Surrogate-model predictions

Compound; Symmetry; Case; Functional; E_bind (> 0 is attractive) for neutral defects [eV]
monoclinic HfO2; P2_1/c; fluorine in an interstitial position neighboring lithium in an interstitial position (F_i–Li_i); surrogate HSE06 hybrid DFT; 4.83